# Neural-network predictions for materials that may not exist

With ML-r2SCAN meta-GGA, we obtain for CaIn5Ga in P4/mmm a ħω_p of 6.5 eV.